Please note that all values here are machine-learned estimates of the indicated method's results, not actual calculations or measurements. Some random noise has been added.

The ML-DFT-HSE06 data give the interstitial trapping energy for the Li interstitial attached to the vacancy-dopant cluster N3V in Si (remark: all defects neutral) as about 2.3 eV.
The entry for the sodium–tantalum complex (Na$_{Ge}$–Ta$_{i}$) in α-Ge records the ML-DFT-HSE06 binding energy (positive if they attract) (between neutral defects) as 2.2 eV.
Note on Be_Si–Sn_Si in zinc-blende SiGe (chemically ordered alloy): binding energy (isolated defects minus complex) for neutral pair from neutral constituents with ML-DFT-HSE06 is 0.16 eV.
When the Au_i defect attached to the Ga4V complex in diamond-cubic germanium (Fd-3m) is treated with ML-DFT-HSE06, the attachment energy (one extra neutral interstitial joining a neutral cluster, positive if bound) is 4.6 eV.
The ML-DFT-HSE06 value of the binding energy E<sub>b</sub> (energy released on pairing) for neutral defects for the Zr–Y complex (Zr<sub>Si</sub>–Y<sub>Ge</sub>) in zinc-blende SiGe (ordered mixed crystal) is 2.54 eV.
ML-DFT-HSE06 neutral-interstitial binding energy for interstitial Ta attached to the C4V complex in diamond-cubic Ge: about 6.18 eV.
At the ML-DFT-HSE06 level, the cluster binding energy (isolated neutral vacancy and dopants minus the neutral cluster) for a vacant site bordered by one Zn and three B in substitutional positions in diamond cubic Si (Fd-3m) is 3.5 eV.
The ML-DFT-HSE06 binding energy (positive if they attract) (between neutral defects) for F substituting for Si complexed with Ag substituting for Si in zinc-blende Si₀.₅Ge₀.₅ (F-43m, ordered alloy structure) is about 1.21 eV.
At the ML-DFT-HSE06 level, the interstitial binding energy (relative to the existing neutral cluster and a distant neutral interstitial, positive if bound) for diamond cubic Si (No. 227) containing interstitial H attached to the vacancy-centred Ge3V cluster is about 2.3 eV.
In ML-DFT-HSE06, the binding energy (positive if they attract) (between neutral defects) associated with the (Sb$_\text{Si}$ + Sb$_\text{Ge}$) complex in zinc blende Si$_{0.5}$Ge$_{0.5}$ (ordered alloy) is 0.18 eV.
The ML-DFT-HSE06 prediction for the overall cluster binding energy (all species neutral, positive when more stable than the fully separated parts) of a vacancy with two Si and two Ga on neighbouring lattice sites in germanium is about 0.8 eV.
If ML-DFT-HSE06 is used for a Sn–Cd defect pair (Sn_Ge–Cd_Si) in zincblende SiGe (No. 216, an ordered alloy), the resulting binding energy (positive if they attract) (between neutral defects) is 0.3 eV.
Question: For Li at an interstitial site attached to a dopant-vacancy complex of composition N2V in Ge, what is the neutral-interstitial binding energy in ML-DFT-HSE06? Answer: 2.1 eV.
The value we adopt for the ML-DFT-HSE06 incremental interstitial binding energy of Hf at an interstitial site attached to a single B3V defect in diamond-cubic germanium (remark: all defects neutral) is 5.04 eV.
Note that the ML-DFT-HSE06 interstitial detachment energy (cost of moving the added interstitial far from the cluster, all species neutral) for the complex formed when interstitial B joins the Sb3V complex in diamond-cubic Ge (Fd-3m) is 4.0 eV.
If you need the binding energy Eb (neutral defects, isolated defects minus complex) for Ti on Ge's site next to interstitial Pt in diamond-cubic Ge (Fd-3m), ML-DFT-HSE06 gives 2.5 eV.
The predicted E_bind for neutral defects (energy released on pairing) for a pair made of a substitutional Ca impurity and a substitutional Cu impurity (Ca_Si–Cu_Si) in elemental silicon (Si), using ML-DFT-HSE06, is about 1.9 eV.
